Surrogate-model predictions

At the ML-estimated r2SCAN+rVV10 level, Ta2C (0001) (P-3m1)/TeO3 (0001) (R-3c) (remark: this method failed a lab check: work of separation) shows a work of separation of 7.59 J/m².
At the ML-estimated r2SCAN+rVV10 level, Ca (001) on top of Ti-terminated Ti2AlC (0001) (211 MAX structure) (remark: this method has passed no lab check, and failed one on pairs that react) shows a work of separation of 2.06 J/m².